Machine-learning estimates, not calculations

| Formula | Functional | Remark | Work of separation [J/m²] |
|---|---|---|---|
| orthorhombic Sr2In2O5(100)/cubic copper(I) iodide (100) | estimated r2SCAN+rVV10 | - | 1.72 |
| orthorhombic barium carbonate (001)/rhombohedral Sr3P2O8(0001) | estimated r2SCAN+rVV10 | - | 0.69 |
| pyrite-type copper disulfide (110)/rhombohedral RbLuO2(0001) | estimated r2SCAN+rVV10 | this method failed a lab check: work of separation | 0.66 |
| orthorhombic platinum silicide (101)/tetragonal tantalum dioxide (110) | estimated r2SCAN+rVV10 | - | 1.42 |
| I-42d CuInSe2(101) on R-3m RbHoO2(10-14) | estimated r2SCAN+rVV10 | - | 0.5 |
| Re(0001) on N-ended TaN(0001) (tungsten carbide structure) | estimated r2SCAN+rVV10 | this method has passed no lab check, and failed one on pairs that react | 4.56 |
| cubic YMg(110)/β-Ag2MoO4(110) | estimated r2SCAN+rVV10 | this method failed a lab check: work of separation | 3.81 |
| P42/mnm MoO2(100) on P63/mmc Er(0001) | estimated r2SCAN+rVV10 | - | 4.44 |